Compound, Space group, Case, Functional, Remark, Result
Cu2InBS4, I-4, S on Cu's site, ML-r2SCAN with HSE06 band edges, further charges may be stable, (0/−) acceptor level above the valence band 0.85 eV
Sc₃CoC₄/SiGe (110) Schottky contact, -, -, ML-r2SCAN with HSE06 band edges, this method failed a lab check, electron barrier height 0.59 eV
Ge₂PtNpO₆, R3̄, -, ML-r2SCAN+U, -, E_f -2.00 eV atom⁻¹
Ge, R3̄m, dilute Co dopant, ML-r2SCAN+rVV10, -, solution energy relative to the elemental solute 1.41 eV
MgAg2, Fd-3m, "Ag and Mg on each other's sites, charge: 0", ML-r2SCAN meta-GGA, -, total energy change on exchanging the positions of two nearby atoms 0.68 eV
BaZn₃Al₂, Cmmm, "neutral missing zinc atom, Zn-rich chemical potentials", ML-r2SCAN meta-GGA, -, energy of formation 0.52 eV
HfNb2Mn3, P4/mmm, -, ML-r2SCAN meta-GGA, -, K_0 203 GPa
Nb3In on c-BN(001), -, -, ML-r2SCAN with HSE06 band edges, this method failed a lab check, electron barrier height 3.42 eV
bilayer of Ni₂BiTe₂, -, -, ML-r2SCAN+rVV10, this method failed a lab check, work of separation 0.443 J/m2
AgHg2VSe4, P-3, -, ML-r2SCAN meta-GGA, -, CBM effective mass 1.28 m_0
Ba₂Y₂O₅, C2/m, hydrogen in an interstitial position, "an ML model of the study of a defect (r2SCAN, against HSE06's band edges)", further charges may be stable, "defect formation energy E_f (E_F at midgap, most favorable chemical potentials) 0.48 eV"
RbPaTiS₆, R3̄m, -, ML-r2SCAN+rVV10, -, CBM effective mass 4.3 m_0
Nb₂PTe₂, P3m1, -, ML-HSE06+D3, -, estimated energy gap 0.00 eV
ReFe3Os4, P4/mmm, -, ML-r2SCAN meta-GGA, without LO-TO splitting, highest-frequency Γ mode without LO–TO splitting 265 cm^-1
melt-quenched amorphous Sn₂₂Si₁₁.₃O₆₆.₇, -, -, ML-r2SCAN+rVV10, a learned potential made the glass, formation energy per atom -2.10 eV atom⁻¹
melt-quenched amorphous In₁₆.₃Ga₁₀.₉Sn₈.₆Zn₃.₁O₆₁.₁, -, -, ML-r2SCAN+rVV10, a learned potential made the glass, formation energy per atom -1.82 eV atom⁻¹